Surrogate-model predictions for real and hypothetical materials.

ML-r2SCAN run on Y2In12Si7 (P-6, #174) finished: VLT (10 nm film) = 12.6 %
ML-r2SCAN run on MgIn4Ni5BiRh5 (I4/mmm) finished: VLT (10 nm film) = 27.8 %
ML-r2SCAN run on La2AuSn (P4/mmm) finished: VLT (10 nm film) = 26.1 %
ML-r2SCAN run on La3Sn4Bi (I4/mcm) finished: VLT (10 nm film) = 23.8 %